Sr6Ir5 (Immm) by ML-r²SCAN -> shear modulus G 24 GPa
SrY2Ce3O9 (P-3m1) by ML-r²SCAN -> shear modulus G 60 GPa
Zn2Ga5Ni5Rh3 (Pnma) by ML-r²SCAN -> shear modulus G 64 GPa
LaSi3AgPt (I4mm) by ML-r²SCAN -> shear modulus G 55 GPa
WIr6Si (Fm-3m) by ML-r²SCAN -> shear modulus G 198 GPa
Rh3Hg2As (P4132) by ML-GGA-PBEsol -> shear modulus G 41 GPa
LiBa2PtO6 (Fm-3m) by ML-r²SCAN -> shear modulus G 50 GPa
Sn8P5Se (I-4) by ML-r²SCAN -> shear modulus G 18 GPa
Ca3GaIn (Fmmm) by ML-r²SCAN -> shear modulus G 19 GPa
Ba5Al2Bi6Te12O5 (P-3m1) by ML-r²SCAN+rVV10 -> shear modulus G 20 GPa
Hf2ScAg3Pd3Pt9 (P21/c) by ML-r²SCAN -> shear modulus G 70 GPa
Ba33Sr11In12Ga16 (Fm-3m) by ML-r²SCAN -> shear modulus G 14 GPa
Sr3YAsTe2Se (R3m) by ML-r²SCAN+rVV10 -> shear modulus G 32 GPa
ScCO (Amm2) by ML-r²SCAN+D4 -> shear modulus G 59 GPa
Ca8In3 (P-1) by ML-r²SCAN+rVV10 -> shear modulus G 19 GPa
AlScN2 (R-3m) by ML-r²SCAN -> shear modulus G 175 GPa